Properties predicted by machine learning for known or invented materials:

When SnMgCr4 (No. 216) is calculated with ML-r2SCAN, the Fermi velocity vF (rms) is 2.4 ×10⁵ m/s.
When La4As2N (P-3m1) is calculated with ML-r2SCAN, the Fermi velocity vF (rms) is 3.2 ×10⁵ m/s.
We ran ML-r2SCAN on Ba8NiAu2 (No. 12) and found that its Fermi velocity vF (rms) is 2.5 ×10⁵ m/s.
We ran ML-r2SCAN on CaHfPt (P4/nmm) and found that its Fermi velocity vF (rms) is 4.0 ×10⁵ m/s.